Estimates, from a fitted model

The material of interest, Sr<sub>2</sub>CaSb<sub>2</sub>, has an ML-estimated refractive index of 3.08.